# Learned estimates of DFT results for known or invented materials (not first-principles results)

Compound & Functional & Remark & ΔE$_c$ (second layer relative to the first layer) [eV] \\
\hline
CdMgTe (Cd content 6.25%)/HgMgTe (Hg content 56.25%) heterostructure (substrate: Cd$_{0.0625}$Mg$_{0.9375}$Te(001)) & ML-HSE06 + spin-orbit coupling & this method failed a lab check & -1.22 \\
MgS/GaP heterostructure (substrate: GaAs(001)) & ML-HSE06 + spin-orbit coupling & this method failed a lab check & -0.52 \\
ZnMgSe (Zn content 43.75%)/InAlAs (In content 25%) heterostructure (substrate: In$_{0.25}$Al$_{0.75}$As(001)) & ML-HSE06 + spin-orbit coupling & this method failed a lab check & 0.14 \\
Si0.3125Ge0.6875/Al0.8125Ga0.1875As0.125P0.875 on Si0.5Ge0.5(110) & ML-HSE06 + spin-orbit coupling & this method failed a lab check & -0.12 \\
Al0.1875Ga0.8125P/InAs on GaSb0.5P0.5(001) & ML-HSE06 + spin-orbit coupling & this method failed a lab check & -0.58 \\
Si$_{0.71875}$Ge$_{0.15625}$Sn$_{0.125}$/SiGe (Ge content 3.125%) heterostructure (substrate: Ge(001)) & ML-HSE06 + spin-orbit coupling & this method failed a lab check & -0.38 \\
AlAsP (P content 68.75%)/AlGaAs (Al content 25%) heterostructure (substrate: GaAs(001)) & ML-HSE06 + spin-orbit coupling & this method failed a lab check & 0.41 \\
In0.375Ga0.625As0.875Sb0.125/In0.6875Ga0.3125As on In0.4375Al0.5625As(001) & ML-HSE06 + spin-orbit coupling & this method failed a lab check & -0.15 \\
InGaAs (In content 18.75%)/HgMgSe (Hg content 37.5%) heterostructure (substrate: InP(001)) & ML-HSE06 + spin-orbit coupling & this method failed a lab check & 0.04 \\
GaAs0.9375P0.0625/AlP0.6875Sb0.3125 on Ge(001) & ML-HSE06 + spin-orbit coupling & this method failed a lab check & -0.09 \\
AlAs0.4375P0.5625/Hg0.0625Mg0.9375S on AlP(001) & ML-HSE06 + spin-orbit coupling & this method failed a lab check & 0.15 \\
GaSb/Zn$_{0.4375}$Cd$_{0.1875}$Mg$_{0.375}$Se heterostructure (substrate: InP(110)) & ML-HSE06 + spin-orbit coupling & this method failed a lab check & -0.23 \\
In0.125Ga0.875As/In0.5Ga0.5As0.875P0.125 on InAs(001) & ML-HSE06 + spin-orbit coupling & this method failed a lab check & 0.02 \\
In0.25Ga0.75P0.3125Sb0.6875/In0.375Al0.625As0.4375Sb0.5625 on InP(001) & ML-HSE06 + spin-orbit coupling & this method failed a lab check & 0.33 \\
MgS/GaAsSb (Sb content 25%) heterostructure (substrate: GaAs(001)) & ML-HSE06 + spin-orbit coupling & this method failed a lab check & -0.51 \\
AlAsSb (Sb content 12.5%)/AlGaP (Al content 87.5%) heterostructure (substrate: InP(110)) & ML-HSE06 + spin-orbit coupling & this method failed a lab check & -0.43 \\
MgZnO (Mg content 31.25%)/In$_{0.1875}$Al$_{0.125}$Ga$_{0.6875}$N heterostructure (substrate: GaN(0001)) & ML-HSE06 + spin-orbit coupling & this method failed a lab check & -0.45 \\
Zn0.5Mg0.5Se0.5Te0.5/In0.5Al0.1875Ga0.3125As0.5625P0.4375 on MgSe(110) & ML-HSE06 + spin-orbit coupling & this method failed a lab check & -0.79 \\
In0.75Al0.25As0.875Sb0.125/InP on InP(001) & ML-HSE06 + spin-orbit coupling & this method failed a lab check & 0.13 \\
In0.125Al0.1875Ga0.6875As0.5625P0.4375/Al0.4375Ga0.5625As on InAs(001) & ML-HSE06 + spin-orbit coupling & this method failed a lab check & 0.16 \\
In$_{0.0625}$Al$_{0.3125}$Ga$_{0.625}$N/AlGaN (Al content 81.25%) heterostructure (substrate: In$_{0.125}$Ga$_{0.875}$N(0001)) & ML-HSE06 + spin-orbit coupling & this method failed a lab check & 0.78 \\
AlAsSb (Sb content 81.25%)/InGaSb (In content 43.75%) heterostructure (substrate: InAs(001)) & ML-HSE06 + spin-orbit coupling & this method failed a lab check & -0.44 \\
Al$_{0.375}$Ga$_{0.625}$As$_{0.875}$Sb$_{0.125}$/InAlP (In content 25%) heterostructure (substrate: GaAs(001)) & ML-HSE06 + spin-orbit coupling & this method failed a lab check & -0.39 \\
MgSSe (Se content 87.5%)/In$_{0.5}$Ga$_{0.5}$As$_{0.875}$P$_{0.125}$ heterostructure (substrate: InP(001)) & ML-HSE06 + spin-orbit coupling & this method failed a lab check & -0.98 \\
In$_{0.8125}$Ga$_{0.1875}$As$_{0.625}$P$_{0.375}$/In$_{0.0625}$Al$_{0.75}$Ga$_{0.1875}$As$_{0.125}$Sb$_{0.875}$ heterostructure (substrate: GaSb(001)) & ML-HSE06 + spin-orbit coupling & this method failed a lab check & 1.22 \\
AlSb/InAlSb (In content 6.25%) heterostructure (substrate: GaSb(001)) & ML-HSE06 + spin-orbit coupling & this method failed a lab check & -0.01 \\
InGaAs (In content 31.25%)/Al$_{0.125}$Ga$_{0.875}$As$_{0.8125}$Sb$_{0.1875}$ heterostructure (substrate: InP(001)) & ML-HSE06 + spin-orbit coupling & this method failed a lab check & 0.32 \\
Si0.6875Ge0.21875Sn0.09375/Ge on GaAs(001) & ML-HSE06 + spin-orbit coupling & this method failed a lab check & 0.32 \\
Hg0.1875Cd0.125Mg0.6875S/ZnS0.5Se0.3125Te0.1875 on Ge(110) & ML-HSE06 + spin-orbit coupling & this method failed a lab check & 0.31 \\
AlAs0.25Sb0.75/Al0.9375Ga0.0625As on InAs0.5P0.5(001) & ML-HSE06 + spin-orbit coupling & this method failed a lab check & -0.41 \\
ZnSe/GaPSb (Sb content 75%) heterostructure (substrate: ZnS$_{0.3125}$Se$_{0.6875}$(001)) & ML-HSE06 + spin-orbit coupling & this method failed a lab check & -0.02 \\
GaAs/InAlAs (In content 56.25%) heterostructure (substrate: GaAs(001)) & ML-HSE06 + spin-orbit coupling & this method failed a lab check & 0.02 \\